Approximate values from a learned model for known or invented materials

## Ni4Sr8O15 (space group Pmmm), neutral vacant Ni site (VNi), at the Ni-rich extreme
ML-DFT-r2SCAN results
formation energy E_f: 3.99 eV

## amorphous Zn48Ga41W11 oxide
ML-r²SCAN+rVV10 results
remark: a learned potential made the glass
E-modulus: 85 GPa

## amorphous Ta0.6Tb0.4O2.1 on Si
ML-r²SCAN with hybrid band edges results
remark: a learned potential made the glass; this method failed a lab check; 4f levels left out
ΔEc (insulator relative to the semiconductor): 1.05 eV

## Na4Ge5O12 (space group P-1)
ML-DFT-r2SCAN results
electron band mass: 0.42 mₑ